Predictions of a model fitted to DFT for known or invented materials (not first-principles results).

ML-DFT-r2SCAN run on Ca/β-Ga2O3(001) contact finished: interfacial energy = -5.75 J/m2
ML-DFT-r2SCAN run on IrSn2 on O-terminated diamond(110) finished: interfacial energy = 1.80 J/m2
ML-DFT-r2SCAN run on AuCu/CdS(10-10) contact finished: interfacial energy = 0.80 J/m2
ML-DFT-r2SCAN run on ScPd2Ga/Ga2AsP(001) contact finished: interfacial energy = 0.59 J/m2
ML-DFT-r2SCAN run on IrGa/InAs(110) contact finished: interfacial energy = 0.74 J/m2
ML-DFT-r2SCAN run on Ti3Sb/BeTe(001) contact finished: interfacial energy = 0.40 J/m2
ML-DFT-r2SCAN run on ErSi/β-Ga2O3(100) contact finished: interfacial energy = -4.16 J/m2
ML-DFT-r2SCAN run on YZn/CdS(10-10) contact finished: interfacial energy = -2.12 J/m2
ML-DFT-r2SCAN run on IrSn2/Si(110) contact, with Te segregated at the interface finished: interfacial energy = 0.72 J/m2
ML-DFT-r2SCAN run on LaNi3/GaAs(110) contact finished: interfacial energy = -0.95 J/m2
ML-DFT-r2SCAN run on PdCu3 on CdS(000-1) finished: interfacial energy = 0.80 J/m2
ML-DFT-r2SCAN run on ZrC/diamond(001) contact finished: interfacial energy = 4.44 J/m2
ML-DFT-r2SCAN run on TiIr3/InP(001) contact finished: interfacial energy = 0.52 J/m2
ML-DFT-r2SCAN run on HfRh3/AlP(001) contact finished: interfacial energy = 0.25 J/m2
ML-DFT-r2SCAN run on ZrIr2/InGaP2(110) contact finished: interfacial energy = 0.48 J/m2
ML-DFT-r2SCAN run on K/6H-SiC(000-1) contact finished: interfacial energy = 2.20 J/m2